Source of all values: a machine-learned model estimating the named method's output, not calculations or measurements. Some random noise has been added.

Applied to an overlayer of Pt(001) on rutile-type RuO2(100) with silicon impurities at 4.8e14 cm⁻² at the buried interface (remark: not checked against measurements), ML-predicted r2SCAN meta-GGA gives the interfacial work of separation (both surfaces relaxed, impurity retained by the one that binds it more strongly) as 1.55 J/m².
ML-predicted r2SCAN+rVV10 predicts the relaxed work of separation (impurity left on the energetically preferred surface) for Au(111) bonded to B-terminated aluminium diboride-type NbB2(0001) with 8.0 oxygen atoms per square nanometre in between (remark: this method has passed no lab check, and failed one on pairs that react) to be 0.48 J/m².
What does ML-predicted r2SCAN meta-GGA give for the film-substrate work of separation (including relaxation, with the impurity remaining on the surface where it is more stable) of Cr(110) on CrB-type YSi(111) with an amount of boron equivalent to 0.75 ML between them (remark: not checked against measurements)? 2.9 J/m².
For a system consisting of a layer of Pd(001) on a substrate of In2O3(110) (bixbyite type) with sulfur impurities at 1.1e15 cm⁻² sandwiched between them (remark: this method failed a lab check: a work of adhesion's change between two substrates), the ML-predicted r2SCAN+rVV10 interfacial work of separation (both surfaces relaxed, impurity retained by the one that binds it more strongly) is 0.8 J/m².
This section concerns rock salt-type NaCl(110) coated with Nb(110), with fluorine at a coverage of 1/2 ML at the boundary (remark: this method failed a lab check: a work of adhesion's change between two substrates), whose relaxed separation work (lower of the values for leaving the impurity on the film or on the substrate) in ML-predicted r2SCAN+rVV10 is about 0.74 J/m².
ML-predicted r2SCAN meta-GGA | Pb(111) on B-terminated aluminium diboride-type ZrB2(0001) with sulfur impurities at 1.0e15 cm⁻² trapped beneath the film (remark: not checked against measurements) | relaxed work of separation | 0.5 J/m²
Evaluating the relaxed adhesion energy (work per area to split the interface, minimized over which surface keeps the impurity) for an overlayer of Rh(111) on Ga2O3(100) (β-gallia type) with chromium impurities at 7.6e14 cm⁻² at the buried interface (remark: not checked against measurements) with ML-predicted r2SCAN meta-GGA gives 1.8 J/m².
Going by ML-predicted r2SCAN meta-GGA, the relaxed separation work (lower of the values for leaving the impurity on the film or on the substrate) for the Cu(111)/Al2O3(11-20) (corundum type) interface with oxygen at 8.4 atoms per nm² (remark: not checked against measurements) should be about 1.76 J/m².
